Learned estimates of DFT results for real and hypothetical materials (not simulated directly)

[ML-r2SCAN with HSE06 band edges] SrH₂P₂O₇ (C2/c, monoclinic), point defect V_H, growth conditions most conducive to defect formation (remark: further charges may be stable): formation energy (EF = Eg/2) = -0.12 eV
[an ML model of the study of a defect (r2SCAN+rVV10, against HSE06's band edges)] MgGeN₂ (Pna2₁, orthorhombic), point defect C_N (remark: further charges may be stable): defect formation energy for a midgap Fermi level, minimized over the allowed atomic chemical potentials = 2.69 eV
[ML-r2SCAN with HSE06 band edges] Zn₃O₉S₂ (P2₁/m, monoclinic), point defect Na_Zn, growth conditions most conducive to defect formation (remark: further charges may be stable): formation energy (EF = Eg/2) = 0.23 eV
[ML-r2SCAN with HSE06 band edges] Ti₅Ba₁₀Si₃Ge₂O₃₀ (P2/c, monoclinic), point defect V_Si, growth conditions most conducive to defect formation (remark: further charges may be stable): formation energy (EF = Eg/2) = 2.85 eV
[ML-r2SCAN+rVV10 with HSE06 band edges] ordered Hg₀.₇₅Cd₀.₂₅S (Pmn2₁, orthorhombic), point defect P_S, growth conditions most conducive to defect formation (remark: further charges may be stable): formation energy (EF = Eg/2) = 1.51 eV
[an ML model of the study of a defect (r2SCAN+rVV10, against HSE06's band edges)] In₂TeSe₄ (I4/m, tetragonal), point defect C_Se (remark: further charges may be stable): defect formation energy for a midgap Fermi level, minimized over the allowed atomic chemical potentials = 4.81 eV
[ML-r2SCAN with HSE06 band edges] Cd₂Si₂AsP₃ (C2, monoclinic), point defect Hᵢ, growth conditions most conducive to defect formation (remark: further charges may be stable): formation energy (EF = Eg/2) = 1.55 eV
[ML-r2SCAN with HSE06 band edges] GaAlCu₂Se₄ (I-4, tetragonal), point defect V_Se, growth conditions most conducive to defect formation (remark: further charges may be stable): formation energy (EF = Eg/2) = 2.17 eV